Rough figures, taken from calculations and perturbed at random

With approximate HSE06, we obtain for C on Al's site next to Si on Al's site in α-Al2O3 (remark: C_Al–Si_Al(-4) can rearrange into a lower defect; C_Al–Si_Al(-4) has rearranged away from the named sites; the host may rearrange around C_Al–Si_Al(-4); C_Al–Si_Al(-4) may not be converged; the host may rearrange around C_Al(-3)) a fixed-charge binding energy (q = -4) of 3.38 eV.